{"formula": "Fm-3m TbN(100)/R-3m YOF(0001) interface", "xc": "ML-r2SCAN+rVV10 with HSE06 band edges", "remark": "4f levels left out", "conduction offset (film less substrate) [eV]": -1.65}
{"formula": "R-3m BaTiF6(10-10)/P6_3/mmc K3P(0001) interface", "xc": "ML-r2SCAN+rVV10 with HSE06 band edges", "conduction offset (film less substrate) [eV]": -0.34}
{"formula": "I4_1/amd TiO2(112)/I4/mmm OsAl2(101) interface", "xc": "ML-r2SCAN+rVV10 with HSE06 band edges", "conduction offset (film less substrate) [eV]": -0.73}
{"formula": "P2_1/m In6S7(100)/P4_2/mnm SnO2(110) interface", "xc": "ML-r2SCAN+rVV10 with HSE06 band edges", "conduction offset (film less substrate) [eV]": 1.05}
{"formula": "Ima2 Sr2In2O5(100)/Fd-3m La2Zr2O7(110) interface", "xc": "ML-r2SCAN+rVV10 with HSE06 band edges", "conduction offset (film less substrate) [eV]": -1.76}
{"formula": "P42/mcm AgTaF6(102) on R-3 BaSnF6(10-10)", "xc": "ML-r2SCAN+rVV10 with HSE06 band edges", "conduction offset (film less substrate) [eV]": 0.61}
{"formula": "Fm-3m K2O(110)/Fd-3m Ge(110) interface", "xc": "ML-r2SCAN+rVV10 with HSE06 band edges", "conduction offset (film less substrate) [eV]": 0.14}
{"formula": "Immm RbO(001)/R-3m Ba3V2O8(0001) interface", "xc": "ML-r2SCAN+rVV10 with HSE06 band edges", "conduction offset (film less substrate) [eV]": 0.56}